* SnZnP2 (I-42d), (110) surface plane: an ML model of the study of adsorption in HSE06+D4 (starting from r²SCAN's structures) energy of adsorption of CO from the D4-corrected HSE06 hybrid functional -0.54 eV
* In6NiMn (Pmn2_1), (100) surface plane: ML-RPBE Ead of H using RPBE -0.04 eV